ML-hybrid DFT (HSE06) gives F6SrZr (#67) a predicted E_gap of 8.75 eV. ML-DFT (r2SCAN) gives (Ho,Ti)Ox-inserted amorphous SiO2/HfO2 (inserted cations: 75% Ho, 25% Ti) (remark: a learned potential made the glass; this method failed a lab check; the HfO2 is largely crystalline) a Vt shift of -0.246 V. ML-r2SCAN+rVV10 predicts that trigonal MgBr2 (0001) on cubic LaRu2 (111) (remark: this method failed a lab check) has an interfacial work of separation of 0.41 J/m². ML-r2SCAN+U+rVV10 predicts that C12H18Co3N4O18 (#2) has a hole effective mass of 15.2 mₑ.